Estimates from a network trained on simulations (not first-principles results).

When amorphous Hf48In13Se39 (at.%) is calculated with ML-r²SCAN+rVV10 (remark: a learned potential made the glass), the ΔE_f is -0.88 eV atom⁻¹.
When Nb52In48 glass (at.%) is calculated with ML-r²SCAN+rVV10 (remark: a learned potential made the glass), the ΔE_f is 0.13 eV atom⁻¹.
When amorphous Zr39Ge27B34 (at.%) is calculated with ML-r2SCAN meta-GGA (remark: a learned potential made the glass), the ΔE_f is -0.45 eV atom⁻¹.
When amorphous Ge53Ga18S29 is calculated with ML-r²SCAN+rVV10 (remark: a learned potential made the glass), the ΔE_f is -0.15 eV atom⁻¹.
When amorphous Si0.66Sc0.34O1.62N0.14 is calculated with ML-r²SCAN+rVV10 (remark: a learned potential made the glass), the ΔE_f is -3.04 eV atom⁻¹.
When amorphous Li65Mg35 oxide is calculated with ML-r²SCAN+rVV10 (remark: a learned potential made the glass), the ΔE_f is -2.41 eV atom⁻¹.
When amorphous Co75Nb16Al9 oxide is calculated with ML-r²SCAN+rVV10 (remark: a learned potential made the glass), the ΔE_f is -2.09 eV atom⁻¹.
We ran ML-r²SCAN+rVV10 on amorphous C68Si32 at 2.208 g/cm³ (remark: a learned potential made the glass) and found that its ΔE_f is 0.55 eV atom⁻¹.
When amorphous B25H43Si32 (2.020 g/cm3) is calculated with ML-r²SCAN+rVV10 (remark: a learned potential made the glass), the ΔE_f is 0.15 eV atom⁻¹.
We ran ML-r2SCAN meta-GGA on amorphous Fe33Co40Y18Ba9 (remark: a learned potential made the glass) and found that its ΔE_f is 0.10 eV atom⁻¹.
We ran ML-r²SCAN+rVV10 on amorphous ZnO–In2O3–SnO2–HfO2 (71.2 mol% ZnO, 13 mol% In2O3, 10.2 mol% SnO2, 5.6 mol% HfO2) (remark: a learned potential made the glass) and found that its ΔE_f is -1.78 eV atom⁻¹.
When Fe50Mo50 glass is calculated with ML-r2SCAN meta-GGA (remark: a learned potential made the glass), the ΔE_f is 0.32 eV atom⁻¹.
When Zr40In34Ge26 glass (at.%) is calculated with ML-r²SCAN+rVV10 (remark: a learned potential made the glass), the ΔE_f is -0.31 eV atom⁻¹.
We ran ML-r²SCAN+rVV10 on amorphous HfO2–PbO–La2O3–SiO2 (74.7 mol% HfO2, 11.6 mol% PbO, 5.3 mol% La2O3, 8.4 mol% SiO2) (remark: a learned potential made the glass) and found that its ΔE_f is -3.49 eV atom⁻¹.
When amorphous ZnO–Ta2O5–In2O3 (90.7 mol% ZnO, 5.5 mol% Ta2O5, 3.8 mol% In2O3) is calculated with ML-r²SCAN+rVV10 (remark: a learned potential made the glass), the ΔE_f is -1.81 eV atom⁻¹.
When amorphous B7C81N7Si5 (3.133 g/cm3) is calculated with ML-r²SCAN+rVV10 (remark: a learned potential made the glass), the ΔE_f is 0.48 eV atom⁻¹.